Surrogate-model predictions

- film of Ta2Se(001) on TiSi2(010) (Fddd): ML-estimated r2SCAN+rVV10 work per unit area to separate the interface into two free surfaces 0.58 J/m²
- C2/m TaTe2(20-1) on R-3m AgInO2(11-20): ML-estimated r2SCAN+rVV10 (remark: this method failed a lab check: work of separation) work per unit area to separate the interface into two free surfaces 0.62 J/m²
- film of MoN(10-10) on TmMg(100): ML-estimated r2SCAN+rVV10 work per unit area to separate the interface into two free surfaces 3.64 J/m²
- film of LaPt2(110) on MgSc2S4(110): ML-estimated r2SCAN+rVV10 (remark: this method failed a lab check: work of separation) work per unit area to separate the interface into two free surfaces 2 J/m²
- film of WC(10-10) on TiGa3(001): ML-estimated r2SCAN+rVV10 work per unit area to separate the interface into two free surfaces 3.98 J/m²
- film of Ru(10-11) on In(110): ML-estimated r2SCAN+rVV10 work per unit area to separate the interface into two free surfaces 3.02 J/m²
- film of TiTc(111) on Ag2F(10-10): ML-estimated r2SCAN+rVV10 work per unit area to separate the interface into two free surfaces 3.19 J/m²
- film of monoclinic MoO2(100) on Au(100): ML-estimated r2SCAN+rVV10 work per unit area to separate the interface into two free surfaces 1.12 J/m²
- film of V2Se9(110) on PdSe2(001): ML-estimated r2SCAN+rVV10 work per unit area to separate the interface into two free surfaces 0.24 J/m²
- film of Cu(100) on InSb(100): ML-estimated r2SCAN+rVV10 (remark: this method failed a lab check: work of separation) work per unit area to separate the interface into two free surfaces 1.76 J/m²
- film of LuS(100) on NiSb(10-11): ML-estimated r2SCAN+rVV10 work per unit area to separate the interface into two free surfaces 2.15 J/m²
- film of AlB2-type YSi2(10-10) on YbSi2(11-21): ML-estimated r2SCAN+rVV10 work per unit area to separate the interface into two free surfaces 1.68 J/m²